formula & symmetry & functional & summed IR intensity ΣI_IR [km/mol] \\
\hline
Y₂CoSbTe₃S & No. 2 & ML-r2SCAN+rVV10 and r2SCAN & 2964 \\
CaPdMoO₆ (calcium palladium molybdenum oxide) & No. 163 & ML-r2SCAN & 9705 \\